Machine-learning estimates, not calculations

Task: estimate the surrogate r2SCAN+rVV10 result for orthorhombic InPO4(010) grown on rhombohedral RbHoSe2(10-11).
Answer: work of separation 0.6 J/m²

Q: What does surrogate r2SCAN+rVV10 give for orthorhombic ZrGe2(021) grown on orthorhombic Zr3AlN(001)?
A: The work of separation is 2.8 J/m².

Task: estimate the surrogate r2SCAN+rVV10 result for a Rh(001) coating on CaTiO3(001) (remark: this method failed a lab check: a work of adhesion's change between two substrates).
Answer: work of separation 1.5 J/m²

Q: What does surrogate r2SCAN+rVV10 give for tetragonal Ti5Si4(101) grown on cubic YbPd(110)?
A: The work of separation is 2.6 J/m².

Q: What does surrogate r2SCAN+rVV10 give for P-421c Pd4Se(001) on Fd-3m C(110) (remark: this method failed a lab check: work of separation)?
A: The work of separation is 3.6 J/m².

Q: What does surrogate r2SCAN+rVV10 give for a NiAl(110) coating on IrO2(101) (remark: this method has passed no lab check, and failed one on pairs that react)?
A: The work of separation is 3.4 J/m².

Task: estimate the surrogate r2SCAN+rVV10 result for Al3Sc(111) on ScPO4(100) (zircon structure) (remark: this method failed a lab check: a work of adhesion's change between two substrates).
Answer: work of separation 0.7 J/m²

Q: What does surrogate r2SCAN+rVV10 give for tetragonal PdHg(101) grown on W(100) (Im-3m)?
A: The work of separation is 3.5 J/m².

Q: What does surrogate r2SCAN+rVV10 give for R-3m CuCrO2(1-102) on Fm-3m CaSe(100)?
A: The work of separation is 0.6 J/m².

Q: What does surrogate r2SCAN+rVV10 give for cubic SrHg(111) grown on cubic BaSnO3(100) (remark: this method failed a lab check: work of separation)?
A: The work of separation is 2.4 J/m².

Task: estimate the surrogate r2SCAN+rVV10 result for Fd-3m Si(111) on P-3m1 CaCd2As2(0001).
Answer: work of separation 1.6 J/m²

Task: estimate the surrogate r2SCAN+rVV10 result for tetragonal Ba2Nb5O9(001) grown on orthorhombic YSi(001).
Answer: work of separation 1.5 J/m²

Q: What does surrogate r2SCAN+rVV10 give for I4/mmm TiH2(101) on Im-3m Ta(111)?
A: The work of separation is 3 J/m².

Q: What does surrogate r2SCAN+rVV10 give for cubic TmMg(100) grown on hexagonal ZnO(10-10) (remark: this method failed a lab check: work of separation)?
A: The work of separation is 2.9 J/m².

Q: What does surrogate r2SCAN+rVV10 give for I41/amd YSi2(101) on Pm-3m PrHg(110)?
A: The work of separation is 1.9 J/m².

Q: What does surrogate r2SCAN+rVV10 give for P-3m1 SrMg2As2(10-11) on P42/mnm GeO2(110)?
A: The work of separation is 0.8 J/m².

Task: estimate the surrogate r2SCAN+rVV10 result for trigonal ZrTe2(0001) grown on hexagonal MoTe2(0001) (remark: this method failed a lab check: work of separation).
Answer: work of separation 0.3 J/m²

Q: What does surrogate r2SCAN+rVV10 give for hexagonal Os(10-10) grown on tetragonal TiSb2(101)?
A: The work of separation is 3.5 J/m².

Q: What does surrogate r2SCAN+rVV10 give for tetragonal TaNi2(110) grown on hexagonal LaGa2(0001)?
A: The work of separation is 3.6 J/m².

Task: estimate the surrogate r2SCAN+rVV10 result for a Ni(001) coating on NbSi2(0001) (remark: this method has passed no lab check, and failed one on pairs that react).
Answer: work of separation 5 J/m²

Task: estimate the surrogate r2SCAN+rVV10 result for orthorhombic Nb5B6(010) grown on cubic AlP(110) (remark: this method failed a lab check: work of separation).
Answer: work of separation 2.9 J/m²

Q: What does surrogate r2SCAN+rVV10 give for hexagonal Nb2AlC(0001) grown on cubic Ti3InN(111)?
A: The work of separation is 5.2 J/m².

Q: What does surrogate r2SCAN+rVV10 give for cubic NbIr3(110) grown on orthorhombic YGe3(010)?
A: The work of separation is 4.9 J/m².

Q: What does surrogate r2SCAN+rVV10 give for R-3m Ti5Al2C3(0001) on Fm-3m CeO2(110) (remark: this method failed a lab check: work of separation)?
A: The work of separation is 3.4 J/m².

Task: estimate the surrogate r2SCAN+rVV10 result for I4/m Ti4O5(100) on Cmcm TaB(010).
Answer: work of separation 3.6 J/m²

Q: What does surrogate r2SCAN+rVV10 give for orthorhombic Pt3Ge2(100) grown on triclinic Bi4O7(010) (remark: this method failed a lab check: work of separation)?
A: The work of separation is 1.1 J/m².

Task: estimate the surrogate r2SCAN+rVV10 result for hexagonal ZrTe(10-10) grown on rhombohedral Ba2BiSbO6(11-20) (remark: this method failed a lab check: work of separation).
Answer: work of separation 0.4 J/m²

Q: What does surrogate r2SCAN+rVV10 give for hexagonal Ru(0001) grown on tetragonal NbIr(100)?
A: The work of separation is 4.8 J/m².

Q: What does surrogate r2SCAN+rVV10 give for cubic NdZn(110) grown on orthorhombic ZnGeN2(010) (remark: this method failed a lab check: work of separation)?
A: The work of separation is 2.4 J/m².

Task: estimate the surrogate r2SCAN+rVV10 result for cubic Ti3AlN(111) grown on orthorhombic PdSi(011).
Answer: work of separation 3.3 J/m²

Q: What does surrogate r2SCAN+rVV10 give for orthorhombic BaTiO3(100) grown on cubic GaP(110)?
A: The work of separation is 0.7 J/m².

Task: estimate the surrogate r2SCAN+rVV10 result for Im-3m Mo(111) on Fm-3m CaF2(111) (remark: this method failed a lab check: work of separation).
Answer: work of separation 0.7 J/m²